Surrogate-model predictions

formula & method & remark & work of separation [J/m²] \\
\hline
C2/m TaAs2(10-1) on Im-3m W(100) & estimated r2SCAN+rVV10 & - & 3.62 \\
indium(101)/Ti-terminated Ti$_2$AlN(0001) stack & estimated r2SCAN+rVV10 & this method has passed no lab check, and failed one on pairs that react & 3.06 \\
Zr$_2$Ni(110) on lead selenide (100) & estimated r2SCAN+rVV10 & this method failed a lab check: work of separation & 2.33 \\
HfIr$_3$(111) on hexagonal lanthanum(0001) & estimated r2SCAN+rVV10 & - & 3.77 \\